Predictions of a model fitted to DFT for known or invented materials (not calculations):

Fr4Na2Ce3VI18 (space group Fm-3m) by ML-hybrid DFT (HSE06) -> estimated band gap 2.49 eV